| formula | method | remark | result |
|---|---|---|---|
| Sr₀.₅Pb₀.₅TiO₃/SrTiO₃ on a (001) Ba₀.₅Sr₀.₅Zr₀.₂₅Ti₀.₇₅O₃ substrate | an ML model of a dielectric-dependent hybrid with spin–orbit coupling | this method failed a lab check | valence band step from SrTiO₃ to Sr₀.₅Pb₀.₅TiO₃ 0.66 eV |
| LaAl₀.₅Sc₀.₅O₃/BiScO₃ on a (001) PbHf₀.₅Ge₀.₅O₃ substrate | an ML model of a dielectric-dependent hybrid with spin–orbit coupling | this method failed a lab check | valence band step from BiScO₃ to LaAl₀.₅Sc₀.₅O₃ -0.95 eV |